Within ML-DFT (r2SCAN), TlNb13O33 (space group Pmmm) is found to have an energy of formation of -2.79 eV/atom.